Estimated by a model fitted to DFT

estimated hybrid DFT (HSE06) predicts that the K_In-Ga_i complex in CuAu-I ordered In0.5Ga0.5As (space group P-4m2, #115) (an ordered alloy) has a binding energy of the complex (isolated defects minus complex) for (K_In–Ga_i)[1+] from K_In[0] + Ga_i[1+] of 2.02 eV.
estimated hybrid DFT (HSE06) predicts that the Y_Si-Va_Si complex in N2OSi2 (space group Cmc2_1, #36) has a binding energy of the complex (isolated defects minus complex) for (Y_Si–Va_Si)[0] from Y_Si[0] + Va_Si[0] of 2.93 eV.
ML-predicted hybrid DFT (HSE06) gives the Y_Ga-Zr_Ga complex in β-Ga2O3 (space group C2/m, #12) a binding energy of the complex (isolated defects minus complex) for neutral defects of 0.07 eV.
surrogate hybrid DFT (HSE06) predicts that the Mo_Ga-Zn_Ga complex in GaN has a binding energy of the complex (isolated defects minus complex) for EF at the CBM of 0.11 eV.
estimated hybrid DFT (HSE06) predicts that the P_C-Ru_Si complex in 4H-CSi (space group P6_3mc, #186) has a binding energy of the complex (isolated defects minus complex) for (P_C–Ru_Si)[1+] from P_C[1+] + Ru_Si[0] of 0.63 eV.
estimated hybrid DFT (HSE06) gives F on As's site next to P on As's site in zinc-blende GaAs (space group F-43m) a binding energy of the complex (isolated defects minus complex) for EF at the CBM of 0.34 eV.
ML-estimated hybrid DFT (HSE06) predicts that the Te_Si-Na_i complex in Si has a binding energy of the complex (isolated defects minus complex) for (Te_Si–Na_i)[1+] from Te_Si[0] + Na_i[1+] of 0.41 eV.
ML-estimated hybrid DFT (HSE06) gives the Re_Mo-Y_Mo complex in 2H-MoS2 (space group P6_3/mmc, #194) a binding energy of the complex (isolated defects minus complex) for (Re_Mo–Y_Mo)[1−] from Re_Mo[1+] + Y_Mo[2−] of 0.97 eV.
estimated hybrid DFT (HSE06) gives the Va_N-Ni_i complex in AlN a binding energy of the complex (isolated defects minus complex) for (Va_N–Ni_i)[1+] from Va_N[1+] + Ni_i[0] of 1.19 eV.
surrogate hybrid DFT (HSE06) gives O on P's site next to Sc on Ga's site in zinc-blende GaP (space group F-43m) a binding energy of the complex (isolated defects minus complex) for (O_P–Sc_Ga)[1+] from O_P[1+] + Sc_Ga[0] of 0.74 eV.
surrogate hybrid DFT (HSE06) predicts that the Cr_i-Li_i complex in OZn has a binding energy of the complex (isolated defects minus complex) for (Cr_i–Li_i)[3+] from Cr_i[2+] + Li_i[1+] of -0.76 eV.
ML-predicted hybrid DFT (HSE06) predicts that Mo on In's site next to Ti on In's site in bixbyite In2O3 (space group Ia-3) has a binding energy of the complex (isolated defects minus complex) for (Mo_In–Ti_In)[2+] from Mo_In[1+] + Ti_In[1+] of -0.29 eV.
ML-hybrid DFT (HSE06) gives the Sc_Hf-Be_i complex in monoclinic HfO2 a binding energy of the complex (isolated defects minus complex) for (Sc_Hf–Be_i)[2+] from Sc_Hf[0] + Be_i[2+] of 0.38 eV.
estimated hybrid DFT (HSE06) gives the Hf_C-S_C complex in diamond (C) a binding energy of the complex (isolated defects minus complex) for (Hf_C–S_C)[0] from Hf_C[0] + S_C[0] of 0.76 eV.
ML-hybrid DFT (HSE06) gives the Re_Si-C_i complex in α-quartz O2Si a binding energy of the complex (isolated defects minus complex) for EF at midgap of 2.36 eV.
ML-hybrid DFT (HSE06) gives the Ge_Al-Cu_i complex in alpha-Al2O3 a binding energy of the complex (isolated defects minus complex) for neutral defects of 3.66 eV.
ML-hybrid DFT (HSE06) gives Ti on Sn's site next to interstitial Ni in rutile SnO2 (space group P42/mnm) a binding energy of the complex (isolated defects minus complex) for neutral defects of 0.37 eV.
estimated hybrid DFT (HSE06) gives the Sn_In-Sr_Zn complex in GaInO4Zn (space group P2/m, #10) (an ordered alloy) a binding energy of the complex (isolated defects minus complex) for EF at midgap of 0.04 eV.
ML-estimated hybrid DFT (HSE06) predicts that the Ca_Zr-O_i complex in monoclinic O2Zr has a binding energy of the complex (isolated defects minus complex) for EF at midgap of 0.25 eV.
surrogate hybrid DFT (HSE06) gives the Va_Se-Na_i complex in 2H-Se2W a binding energy of the complex (isolated defects minus complex) for neutral defects of 1.14 eV.
estimated hybrid DFT (HSE06) gives the As_In-Va_In complex in InP a binding energy of the complex (isolated defects minus complex) for (As_In–Va_In)[0] from As_In[1+] + Va_In[1−] of 1.37 eV.
ML-predicted hybrid DFT (HSE06) predicts that the Nb_Al-Li_i complex in rhombohedral AlLaO3 (space group R-3c, #167) has a binding energy of the complex (isolated defects minus complex) for (Nb_Al–Li_i)[3+] from Nb_Al[2+] + Li_i[1+] of -0.15 eV.
surrogate hybrid DFT (HSE06) predicts that Ga on Hf's site next to Na on Hf's site in HfZrO4 (space group Pc) (an ordered alloy) has a binding energy of the complex (isolated defects minus complex) for (Ga_Hf–Na_Hf)[4−] from Ga_Hf[1−] + Na_Hf[3−] of -0.2 eV.
ML-estimated hybrid DFT (HSE06) predicts that the Lu_Ge-Sb_Ge complex in Ge has a binding energy of the complex (isolated defects minus complex) for (Lu_Ge–Sb_Ge)[0] from Lu_Ge[1−] + Sb_Ge[1+] of 0.51 eV.
estimated hybrid DFT (HSE06) gives the complex formed by vanadium replacing Ge and Zn replacing Ge in zinc blende Si0.5Ge0.5 (space group F-43m, #216) (an ordered alloy) a binding energy of the complex (isolated defects minus complex) for neutral defects of 1.67 eV.
ML-hybrid DFT (HSE06) gives the Se_O-Zr_Ge complex in tetragonal GeO2 a binding energy of the complex (isolated defects minus complex) for EF at the CBM of -0.18 eV.
ML-estimated hybrid DFT (HSE06) gives Li on Sc's site next to N on O's site in cubic Sc2O3 (space group Ia-3) a binding energy of the complex (isolated defects minus complex) for (Li_Sc–N_O)[3−] from Li_Sc[2−] + N_O[1−] of -0.79 eV.
ML-predicted hybrid DFT (HSE06) predicts that the In_Ti-Y_Ti complex in anatase O2Ti (space group I4_1/amd, #141) has a binding energy of the complex (isolated defects minus complex) for (In_Ti–Y_Ti)[2−] from In_Ti[1−] + Y_Ti[1−] of -0.14 eV.
ML-hybrid DFT (HSE06) predicts that Te on As's site next to interstitial vanadium (V, which isn't a vacancy) in cubic BAs (space group F-43m) has a binding energy of the complex (isolated defects minus complex) for EF at the VBM of -0.42 eV.
surrogate hybrid DFT (HSE06) predicts that P on Zn's site next to interstitial Co in ZnTe (space group F-43m) has a binding energy of the complex (isolated defects minus complex) for (P_Zn–Co_i)[0] from P_Zn[1−] + Co_i[1+] of 0.91 eV.
ML-estimated hybrid DFT (HSE06) gives a vacancy of O next to a vacancy of Si in HfSiO4 (space group I41/amd) a binding energy of the complex (isolated defects minus complex) for neutral defects of 5.8 eV.
ML-estimated hybrid DFT (HSE06) gives the C_As-Se_As complex in AlAs a binding energy of the complex (isolated defects minus complex) for EF at midgap of 0.38 eV.